| Compound | Symmetry | Case | Theory | Energy to exchange two nearby atoms [eV] |
|---|---|---|---|---|
| Mo7Pd3 | Im-3m, cubic | single Mo ↔ Pd site swap, charge: 0 | ML-r2SCAN meta-GGA | 0.49 |
| LiKSe | P4/nmm, tetragonal | single K ↔ Li site swap, charge: 0 | ML-r2SCAN meta-GGA | 2.02 |
| SnHfSi2O7 | C2, monoclinic | single Hf ↔ Si site swap, charge: 0 | ML-r2SCAN meta-GGA | 1.94 |
| Rh4HgCoS8 | F-43m, cubic | single Co ↔ Hg site swap, charge: 0 | ML-r2SCAN meta-GGA | 0.14 |
| BSO4 | Cmmm, orthorhombic | single B ↔ S site swap, charge: 0 | ML-r2SCAN+U | 2.00 |
| InGa2Tb2 | P4/mbm, tetragonal | single Ga ↔ In site swap, charge: 0 | ML-r2SCAN meta-GGA | 0.46 |
| CuPrSi | P213, cubic | single Cu ↔ Si site swap, charge: 0 | ML-r2SCAN meta-GGA | 1.10 |
| ordered Mg0.125Cd0.875BeO2 | I-4, tetragonal | single Be ↔ Cd site swap, charge: 0 | ML-r2SCAN meta-GGA | 1.25 |
| Re2YSi2 | I4/mmm, tetragonal | single Re ↔ Si site swap, charge: 0 | ML-r2SCAN meta-GGA | 2.96 |
| ZnCu2GeS4 | Pmn21, orthorhombic | single Cu ↔ Zn site swap, charge: 0 | ML-r2SCAN meta-GGA | 0.20 |
| PaThSbTe | P4/nmm, tetragonal | single Th ↔ Te site swap, charge: 0 | ML-r2SCAN+rVV10 | 3.15 |
| Al2O5 | I4/m | Al and O on each other's sites, charge: 0 | ML-r2SCAN+rVV10 | 7.10 |
| BiFeIn2O6 | R3 | Fe and Bi on each other's sites, charge: 0 | ML-r2SCAN+U | 1.15 |
| ordered ZnSe0.5Te0.5 | R3m, rhombohedral | single Te ↔ Se site swap, charge: 0 | ML-r2SCAN meta-GGA | -0.10 |
| CuTi | Pmma, orthorhombic | single Cu ↔ Ti site swap, charge: 0 | ML-r2SCAN meta-GGA | 0.96 |
| NbTi3P3 | Pm-3m, cubic | single P ↔ Nb site swap, charge: 0 | ML-r2SCAN meta-GGA | 3.18 |